Approximate values from a learned model for real and hypothetical materials

Calculations on NaLaDyTaO6 (P-1) with ML-DFT (r2SCAN) yield an ε(0) of 28.
Calculations on La2SiO5 (C2/c) with ML-PBE0 yield an ε(0) of 14.
Calculations on SrPtO3 (Cmcm) with ML-PBE0 yield an ε(0) of 11.
Calculations on CoBiTa2O8 (C2/c) with ML-r2SCAN+U, with HSE06's ε∞ yield an ε(0) of 44.
With ML-r2SCANh, we obtain for Ag4ZnP12 (P21/c) an ε(0) of 13.
Calculations on MgCdZn2Te4 (I-42m) with ML-DFT (r2SCAN) yield an ε(0) of 10.
With ML-r2SCAN+U and HSE06, we obtain for Sr3Fe2Ge4O14 (C2) an ε(0) of 13.
Calculations on Mg2Sc2AlBO8 (Cmcm) with ML-hybrid DFT (HSE06) yield an ε(0) of 12.